Machine-learning estimates, not calculations

Within ML-estimated r2SCAN+rVV10, the Zr$_5$Ge$_3$(0001)/BaCu$_2$O$_2$(001) interface (remark: this method failed a lab check: work of separation) is found to have a work of separation of 2.64 J/m².
Cmce CoGe2(111) on Pm-3m ZrRu(111) was studied in ML-estimated r2SCAN+rVV10, where its work of separation equals 3.88 J/m².
the TiS$_3$(001)/TmOI(001) interface was studied in ML-estimated r2SCAN+rVV10, where its work of separation equals 0.23 J/m².
I4/mmm Mn3Ga(001) on R-3c LaCuO3(01-12) was studied in ML-estimated r2SCAN+rVV10, where its work of separation equals 5.64 J/m².
the TbMg(100)/SiC(100) [F$\bar{4}$3m] interface was studied in ML-estimated r2SCAN+rVV10 (remark: this method failed a lab check: work of separation), where its work of separation equals 4.35 J/m².
Pnma HfSi(110) on Fm-3m Na2O(110) was studied in ML-estimated r2SCAN+rVV10 (remark: this method failed a lab check: work of separation), where its work of separation equals 2.11 J/m².
an AgMg(110)/scheelite-structured CaMoO$_4$(001) stack was studied in ML-estimated r2SCAN+rVV10 (remark: this method failed a lab check: a work of adhesion's change between two substrates), where its work of separation equals 0.69 J/m².
P63/mmc Be(0001) on Cc BiScO3(010) was studied in ML-estimated r2SCAN+rVV10 (remark: this method failed a lab check: work of separation), where its work of separation equals 2.21 J/m².
Within ML-estimated r2SCAN+rVV10, the Nb$_5$Si$_3$(110)/PbSe(110) interface (remark: this method failed a lab check: work of separation) is found to have a work of separation of 2.27 J/m².
the NaH(100)/BaSnO$_3$(100) interface was studied in ML-estimated r2SCAN+rVV10, where its work of separation equals 1.4 J/m².
Within ML-estimated r2SCAN+rVV10, P63/mmc TiSe(10-10) on P6/mmm AlB2(10-11) is found to have a work of separation of 1.24 J/m².
the RuO$_2$(110)/FeAl$_3$Si$_2$(100) interface was studied in ML-estimated r2SCAN+rVV10, where its work of separation equals 2.72 J/m².
Os(0001) on Ti2N(110) (anti-rutile structure) was studied in ML-estimated r2SCAN+rVV10 (remark: this method has passed no lab check, and failed one on pairs that react), where its work of separation equals 4.16 J/m².
the Ru(0001)/CaTiO$_3$(010) interface was studied in ML-estimated r2SCAN+rVV10 (remark: this method failed a lab check: work of separation), where its work of separation equals 1.77 J/m².
the Ru$_2$Si(100)/Tb$_2$O$_2$Te(102) interface was studied in ML-estimated r2SCAN+rVV10 (remark: this method failed a lab check: work of separation), where its work of separation equals 2.21 J/m².
the LaPb$_3$(110)/SrBi$_2$O$_4$(100) interface was studied in ML-estimated r2SCAN+rVV10 (remark: this method failed a lab check: work of separation), where its work of separation equals 0.74 J/m².
the CaI$_2$(0001)/CaIn$_2$P$_2$(0001) interface was studied in ML-estimated r2SCAN+rVV10, where its work of separation equals 0.28 J/m².
Within ML-estimated r2SCAN+rVV10, the Pa(110)/Li$_2$AgSb(100) interface (remark: this method failed a lab check: work of separation) is found to have a work of separation of 2.23 J/m².
Within ML-estimated r2SCAN+rVV10, the AuSn$_4$(001)/TiP$_2$S$_6$(100) interface (remark: this method failed a lab check: work of separation) is found to have a work of separation of 0.28 J/m².
the Zr(0001)/YSe(100) interface was studied in ML-estimated r2SCAN+rVV10, where its work of separation equals 1.86 J/m².
Within ML-estimated r2SCAN+rVV10, Pm-3m AuZn(111) on P63/mcm Ta5N6(0001) is found to have a work of separation of 2.43 J/m².
Within ML-estimated r2SCAN+rVV10, the Xe(100)/BaSnO$_3$(100) interface is found to have a work of separation of 0.27 J/m².
Within ML-estimated r2SCAN+rVV10, the Rh(111)/NbIr(101) interface is found to have a work of separation of 5.09 J/m².
the SmRh(111)/BaF$_2$(111) interface was studied in ML-estimated r2SCAN+rVV10 (remark: this method failed a lab check: work of separation), where its work of separation equals 0.96 J/m².